Y$_{2}$TaC$_{4}$ (space group No. 72) was studied in ML-DFT-r2SCAN, where its orientation-averaged linear expansion coefficient α(300 K) equals 6.4 ppm/°C.

Within ML-DFT-r2SCAN, MgHf$_{2}$In$_{3}$ (space group No. 65) is found to have a heat of formation of -0.24 eV/atom.